Surrogate-model predictions

## diamond cubic Si (Fd-3m), interstitial N next to interstitial vanadium (V, which isn't a vacancy)
ML-HSE06 results
binding energy E_b (positive means attraction) for Nᵢ⁻ + vanadiumᵢ⁺ ⇌ (Nᵢ–vanadiumᵢ)⁰: 2.29 eV

## low quartz (SiO₂), As-Cu pair (As_O–Cuᵢ)
surrogate HSE06 results
remark: shallow levels aren't counted
E(3+/2+) - E_VBM: 0.67 eV

## zinc-blende CdTe (F4̄3m, No. 216), Mg-F pair (Mg_Cd–Fᵢ)
estimated HSE06 results
binding energy E_b (positive means attraction) for Mg_Cd⁰ + Fᵢ⁻ ⇌ (Mg_Cd–Fᵢ)⁻: 0.17 eV

## 4H-SiC (P63mc), interstitial Be next to interstitial N
ML-HSE06 results
remark: shallow levels aren't counted
E(+/-) - E_VBM: 2.89 eV